# A fitted model's guesses for known or invented materials

We ran ML-r2SCAN+rVV10 with HSE06 band edges on a NbS2 contact to single-layer MoTe2 (remark: this method failed a lab check) and found that its electron barrier is 1.41 eV.

We ran ML-RPBE on the (0001) surface of Sr2Ca4Co6I3 (space group P-6m2) and found that its adsorption energy of H by RPBE is -0.36 eV.

We ran ML-r2SCAN+rVV10 on the (121) LiCaAl3N4 surface (space group #84) and found that its surface energy is 1.83 J/m².

We ran ML-r2SCAN meta-GGA on Sr2Ti3O8 (space group C2/m) and found that its hole mass is 2.46 m_e.